Estimated by a model fitted to DFT

Pt2B(0001) [P63/mmc]/LaMg3(110) [Fm-3m] interface
functional: surrogate r²SCAN+rVV10
work of separation: 3.83 J/m²

CsAgO(110) [I4/m]/CuBSe2(101) [I-42d] interface
functional: surrogate r²SCAN+rVV10
work of separation: 0.68 J/m²

TiPtSn(110) [F-43m]/AlP(110) [F-43m] interface
functional: surrogate r²SCAN+rVV10
work of separation: 1.76 J/m²

MgCu2(110) [Fd-3m]/AlInAs2(112) [P-4m2] [zincblende (110)] interface
functional: surrogate r²SCAN+rVV10
remark: this method failed a lab check: work of separation
work of separation: 1.82 J/m²

AlTi4N3(0001) [P63/mmc]/HfSiS(001) [P4/nmm] interface
functional: surrogate r²SCAN+rVV10
work of separation: 3.03 J/m²

Ca3GeO(121) [Imma]/HfSe3(001) [P21/m] interface
functional: surrogate r²SCAN+rVV10
work of separation: 1.41 J/m²

Ta5Si3(101) [I4/mcm]/MoO2(010) [P21/c] interface
functional: surrogate r²SCAN+rVV10
work of separation: 2.66 J/m²

V3B4(001) [Immm]/ScPt3(100) [Pm-3m] interface
functional: surrogate r²SCAN+rVV10
work of separation: 4.8 J/m²